Properties predicted by machine learning for possibly hypothetical materials (not calculations)

ML-r2SCAN run on PtSn on 6H-SiC(000-1) finished: interface energy = 1.33 J/m²